* KLaTe2 (space group R-3m), (11-20) surface: ML-r²SCAN VBM depth below vacuum 4.74 eV